# Properties predicted by machine learning (not calculations)

| compound | symmetry | case | theory | remark | result |
|---|---|---|---|---|---|
| Y2CeN3 | C2/c, no. 15 | - | ML-DFT (r2SCAN) | - | plasma energy ħω_p 1.69 eV |
| Si0.75Ca0.25O0.62N0.75 glass | - | - | ML-r2SCAN with HSE06's shift | a learned potential made the glass; this method failed a lab check | predicted Tauc gap energy E_T 5.00 eV |
| Ba2YF7 | P21/c, no. 14 | calculated at 300 K | ML-DFT (r2SCAN) | - | isotope-pure lattice thermal conductivity (LTC) 1.30 W/(m·K) |
| junction between Ga0.5In0.5As and In0.25Al0.3125Ga0.4375As, pseudomorphic on GaAs(001) | - | - | ML-HSE06 + SOC | this method failed a lab check | band offset CBM(In0.25Al0.3125Ga0.4375As) − CBM(In0.5Ga0.5As) 0.45 eV |
| As56S38Ga6 glass | - | - | an ML model of a learned potential | - | ρ 3.69 g cm⁻³ |
| MgRu2In3 | P4/mmm, no. 123 | - | ML-DFT (r2SCAN) | - | shear modulus 55 GPa |
| K4Ga12GeO21 | P3m1 | - | ML-DFT (r2SCAN) | - | m_e* 0.59 m_e |
| MoSCl | F-43m, no. 216 | H in an interstitial position | an ML model of the study of a defect (r2SCAN+rVV10, against HSE06's band edges) | further charges may be stable | energy of formation of the defect with the Fermi energy at the gap centre, in the growth limit that favours it 2.04 eV |